Rough figures, taken from calculations and perturbed at random

formula & case & method & remark & result \\
\hline
baddeleyite (ZrO2) & 1NN complex of the N_O substitutional defect with a single F interstitial & approximate HSE06 & N_O–F_i(+4) can rearrange into a lower defect; the host may rearrange around N_O–F_i(+4); N_O–F_i can rearrange into a lower defect; the host may rearrange around F_i(0); F_i can rearrange into a lower defect & binding energy (attraction positive) for N_O(+4) + F_i(0) → N_O–F_i(+4) 1.84 eV \\
ZrN & He interstitial, rock-salt & approximate r2SCAN & - & rate-limiting migration barrier (in all three dimensions) 1.17 eV \\